{"formula": "trigonal LuAgTe₂", "sg": "P3m1", "xc": "ML-HSE06 hybrid DFT", "estimated band gap [eV]": 1.8}
{"formula": "orthorhombic Ca₃ScAs₃", "sg": "Cmce", "xc": "ML-HSE06 hybrid DFT", "estimated band gap [eV]": 1.6}
{"formula": "cubic MoCu₃Co₄O₁₂", "sg": "Im3̄", "xc": "ML-HSE06 hybrid DFT", "estimated band gap [eV]": 2.3}
{"formula": "La4Bi4O3S8F", "sg": "I-42m", "xc": "ML-HSE06 hybrid DFT", "estimated band gap [eV]": 0.0}
{"formula": "cubic Sr₂CrMoO₆", "sg": "Fm3̄m", "xc": "ML-HSE06 hybrid DFT", "estimated band gap [eV]": 0.9}
{"formula": "orthorhombic SrAl₂Se₄", "sg": "Cccm", "xc": "ML-GW (G0W0@r2SCAN)", "estimated band gap [eV]": 4.9}
{"formula": "CsPa6Te2", "sg": "I4/mmm", "xc": "ML-HSE06 hybrid DFT", "estimated band gap [eV]": 0.0}
{"formula": "orthorhombic Cs₄ClF₃", "sg": "Cmmm", "xc": "ML-HSE06 hybrid DFT", "estimated band gap [eV]": 6.5}